Compound, Space group, Functional, Abbe's number
Ta2Zn(N3)4, "Pca21, No. 29", ML-r²SCAN shifted to the HSE06 gap, 11